- Ag2MgGeO4 (space group I-4), Li on Mg's site: ML-r²SCAN with HSE06 band edges (remark: further charges may be stable) trap level E_t − E_v (0/-) 1.1 eV
- Pr2Zn5Sn (space group Cmcm), (001) surface: ML-DFT-r2SCAN COOH adsorption energy (r2SCAN) -1.9 eV
- Ca4Ag2Au (space group R-3m): ML-DFT-r2SCAN electrical resistivity at 300 K 23 μΩ-cm
- LiV8O12 (space group Cc), Vac_O migration, ion charge: 3, path: the easiest: ML-r²SCAN+U on a learned potential's paths diffusion barrier 1.2 eV
- AcOF (space group I-4m2): ML-DFT-r2SCAN (remark: without LO-TO splitting) highest Γ-point phonon frequency 381 cm^-1
- TiCu2Al on a 3C-SiC(001) substrate: ML-r²SCAN with HSE06 band edges (remark: this method failed a lab check) n-type Schottky barrier 0.4 eV
- Hf28.7Sr5.3Si4.2O43.3N18.5 glass: ML-r²SCAN with HSE06's shift (remark: a learned potential made the glass; this method failed a lab check) predicted Tauc gap 3.8 eV
- CoCd/amorphous Al2O3 interface: ML-DFT-r2SCAN (remark: a learned potential made the glass) unrelaxed W_sep 0.5 J/m2
- Ba3AlN3 (space group P2_1/c), temperature: 300: ML-DFT-r2SCAN isotopically pure average lattice thermal conductivity at room temperature (r2SCAN, BTE) 1.4 W/mK
- CuAs4P2Pd2 (space group R32): ML-DFT-r2SCAN predicted bandgap energy 0.0 eV
- PbZr0.5Ti0.5O3/LaScO3 on LiNbO3(001): an ML model of a dielectric-dependent hybrid+SOC (remark: this method failed a lab check) valence band offset of PbZr0.5Ti0.5O3 with respect to LaScO3 1.0 eV
- UCo2Ge2 (space group I4/mmm), (102) surface: ML-DFT-r2SCAN workfunction 4.0 eV
- Li2GeSiTe4 (space group I-42m): ML-DFT-r2SCAN E_f -0.4 eV per atom
- TaCo3Ga2 (space group P4/mmm), (101) face: ML-DFT-r2SCAN surface energy σ 2.4 J/m2
- P63/mmc Pr(0001) on P-3m1 Cs2PtC2(10-10): ML-r²SCAN+rVV10 with HSE06 band edges (remark: this method failed a lab check; 4f levels left out) n-type Schottky barrier 0.8 eV
- Fm-3m LaP(100) on Pnna GeAsSe(001): ML-r²SCAN+rVV10 with HSE06 band edges valence band offset of LaP with respect to GeAsSe 1.7 eV